{"formula": "C6H11BiCl2O", "sg": "P-1, triclinic", "xc": "ML-r2SCAN+rVV10 shifted to the HSE06 gap", "predicted onset above band gap [eV]": 0.081}
{"formula": "K2Al(CO3)(PO4)", "sg": "P2_1/m, monoclinic", "xc": "ML-r2SCAN shifted to the HSE06 gap", "predicted onset above band gap [eV]": 1.141}
{"formula": "Sr2Ni3O8", "sg": "C2/m, monoclinic", "xc": "ML-r2SCAN+U shifted to the HSE06 gap", "predicted onset above band gap [eV]": 0.232}
{"formula": "MgCoAgI3Cl3", "sg": "C2/c, monoclinic", "xc": "ML-r2SCAN+U shifted to the HSE06 gap", "predicted onset above band gap [eV]": 0.104}
{"formula": "Rb3Ra2NpO6", "sg": "C2/m", "xc": "ML-r2SCAN shifted to the HSE06 gap", "predicted onset above band gap [eV]": 0.511}
{"formula": "YBi2O4F", "sg": "P4/mmm, tetragonal", "xc": "ML-r2SCAN shifted to the HSE06 gap", "predicted onset above band gap [eV]": 0.647}
{"formula": "Ca2InTaO6", "sg": "I4/m", "xc": "ML-r2SCAN shifted to the HSE06 gap", "predicted onset above band gap [eV]": 0.293}
{"formula": "SrPbPdO3", "sg": "Imm2, orthorhombic", "xc": "ML-r2SCAN shifted to the HSE06 gap", "predicted onset above band gap [eV]": 0.631}
{"formula": "Ba2SrCa9O12", "sg": "Cm, monoclinic", "xc": "ML-r2SCAN shifted to the HSE06 gap", "predicted onset above band gap [eV]": 0.283}
{"formula": "Hg16H15NO3Te", "sg": "P-1, triclinic", "xc": "ML-r2SCAN+rVV10 shifted to the HSE06 gap", "predicted onset above band gap [eV]": 0.445}
{"formula": "BaBiF5", "sg": "P-1, triclinic", "xc": "ML-r2SCAN shifted to the HSE06 gap + SOC", "predicted onset above band gap [eV]": 0.074}
{"formula": "LuCr2Ag5Cl14", "sg": "C2, monoclinic", "xc": "ML-r2SCAN+U+rVV10 shifted to the HSE06 gap", "predicted onset above band gap [eV]": 0.094}